{"compound": "gallium aluminum antimonide (Ga7AlSb8)", "space_group": "F-43m, no. 216", "system": "point defect Ga_i", "method": "ML-HSE", "remark": "further charges may be stable", "(0/-1) acceptor level above the valence band [eV]": 1.12}
{"compound": "AlFe2Te12Se6Br9", "space_group": "P3", "method": "ML-r2SCAN+rVV10", "r2SCAN-BTE orientationally averaged lattice thermal conductivity at 300 K in the isotopically pure limit [W/m·K]": 0.50}